Rough figures, taken from calculations and perturbed at random.

According to approximate HSE06, the binding energy (positive if they attract) (between neutral defects) for Al on Si's site next to Al on Si's site in 4H-SiC (P63mc) equals about 0.5 eV.
What does approximate HSE06 give for the binding energy (positive if they attract) (between neutral defects) of the gallium–oxygen complex (Ga(Zn)–O(i)) in indium gallium zinc oxide (P2/m, #10, an ordered alloy)? 0.61 eV.
For the aluminum–sulfur complex (Al(Hf)–S(O)) in m-hafnium(IV) oxide (remark: a level of Al_Hf–S_O may be missing), the binding energy (positive if they attract) (between neutral defects) expected from approximate HSE06 is about 2.7 eV.
Method: approximate HSE06; property: binding energy (positive if they attract) (between neutral defects); structure: the niobium–silicon complex (Nb(Hf)–Si(Hf)) in monoclinic hafnium(IV) oxide (P2_1/c, #14); value: about 0.01 eV.
According to approximate HSE06, the binding energy (positive if they attract) (between neutral defects) for the aluminum–aluminum complex (Al(Mg)–Al(Mg)) in magnesium monoxide equals about -0.4 eV.
Our approximate HSE06 estimate of the binding energy (positive if they attract) (between neutral defects) for C on B's site next to O on N's site in h-BN (P63/mmc) is 1.5 eV.
For a system consisting of Y on Hf's site next to a vacancy of O in HfO2 (Pca21), the approximate HSE06 binding energy (positive if they attract) (between neutral defects) is 3.70 eV.
Checked the approximate HSE06 binding energy (positive if they attract) (between neutral defects) for the silicon–vacancy complex (Si(B)–Va(N)) in cubic boron nitride (remark: v_N can rearrange into a lower defect) and got 4.94 eV.
Going by approximate HSE06, the binding energy (positive if they attract) (between neutral defects) for F on C's site next to a vacancy of Si in 4H-SiC (P63mc) (remark: v_Si can rearrange into a lower defect) should be 5.2 eV.
Question: For the nitrogen–hydrogen complex (N(O)–H(i)) in zinc monoxide, what is the binding energy (positive if they attract) (between neutral defects) in approximate HSE06? Answer: 2.86 eV.
The approximate HSE06 value of the binding energy (positive if they attract) (between neutral defects) for the fluorine–vacancy complex (F(O)–Va(Sn)) in α-tin(II) oxide is about 1.51 eV.
Within approximate HSE06, the binding energy (positive if they attract) (between neutral defects) for the boron–oxygen complex (B(Si)–O(i)) in 4H-carborundum (P6_3mc, #186) (remark: B_Si–O_i can rearrange into a lower defect) comes to about 2.32 eV.
The value we adopt for the approximate HSE06 binding energy (positive if they attract) (between neutral defects) of the fluorine–nitrogen complex (F(S)–N(S)) in 2H-moly disulfide is 1.43 eV.
The approximate HSE06 result for the binding energy (positive if they attract) (between neutral defects) of the gallium–vacancy complex (Ga(Sn)–Va(Sn)) in α-tin(II) oxide is about 1.3 eV.
For the binding energy (positive if they attract) (between neutral defects) of the carbon–fluorine complex (C(Si)–F(i)) in zincblende SiGe (an ordered alloy) (remark: the host may rearrange around C_Si–F_i(0); C_Si(0) can rearrange into a lower defect; F_i can rearrange into a lower defect), approximate HSE06 yields -0.06 eV.
Based on approximate HSE06, the binding energy (positive if they attract) (between neutral defects) for the aluminum–gallium complex (Al(Ga)–Ga(i)) in beta-gallium sesquioxide (C2/m, #12) is estimated at about -0.55 eV.
The binding energy (positive if they attract) (between neutral defects) for S on P's site next to a vacancy of P in zinc-blende InP (F-43m) (remark: the host may rearrange around S_P–v_P(0)), according to approximate HSE06, is 0.81 eV.
The approximate HSE06 functional places the binding energy (positive if they attract) (between neutral defects) for the aluminum–sulfur complex (Al(Si)–S(O)) in low quartz (silicon(IV) oxide) at 1.6 eV.
